Estimated by a model fitted to DFT

crystal	space group	system	theory	E$_{bind}$ (isolated defects minus complex) for Se$_{\mathrm{O}}^{0}$ + Ta$_{\mathrm{Hf}}^{4-}$ -> (Se$_{\mathrm{O}}$–Ta$_{\mathrm{Hf}}$)$^{4-}$ [eV]
HfO$_2$ (hafnium oxide)	Pca2$_1$	complex formed by a selenium substitutional on oxygen and a tantalum substitutional on hafnium	ML-HSE06	1.06